* melt-quenched amorphous Si0.68Ta0.32O1.08N0.72: ML-r2SCAN+rVV10 (remark: a learned potential made the glass) gravimetric density 4.88 g/cm3